| formula | symmetry | case | method | remark | result |
|---|---|---|---|---|---|
| ZnMoO4 | C2/m | (110) surface, from the bulk band edges | ML-r²SCAN | - | ionization potential 7.3 eV |
| Re3Rh | P63/mmc, #194 | - | ML-r²SCAN | - | formation energy -0.1 eV per atom |
| In(101) on top of ZrSi2(111) (C49 type) | - | - | ML-r2SCAN+rVV10 | this method failed a lab check | work of separation 1.3 J/m² |
| Sr3SiO(1 0 0) surface | Pnma, #62 | from the bulk band edges | ML-HSE | - | ionization potential 1.8 eV |
| TaBe6Ge3PbO16 | P-1, #2 | - | ML-r2SCAN, quasi-harmonic to first order | - | mean linear thermal expansion at 300 K by r2SCAN 4 10⁻⁶/K |
| amorphous As0.44Sb0.14Te0.23Se0.19 | - | - | ML-r2SCAN+rVV10 | a learned potential made the glass | density 5.2 g/cm³ |
| LiZrSe2 | P-3, #147 | - | ML-r2SCAN+rVV10 | without LO-TO splitting | highest zone-center phonon frequency 331 cm⁻¹ |
| Fe2ZrO5 | Cmcm, #63 | Nb_Zr | ML-DD-RSH-CAM | further charges may be stable | transition level above valence band (+1/0) 3.9 eV |
| TaMg2 | Fd-3m, #227 | - | ML-r²SCAN | - | plasma frequency 3.8 eV |
| Ca2Zn(OH)6 | P21/c, #14 | - | ML-r²SCAN | without LO-TO splitting | highest zone-center phonon frequency 3775 cm⁻¹ |
| CeZnAsN(0001) surface | R-3m, #166 | from the bulk band edges | ML-HSE | - | ionization potential 5.0 eV |
| Ba3Ga5Al6 | Cmc21, #36 | - | ML-r²SCAN | - | predicted band gap 0.0 eV |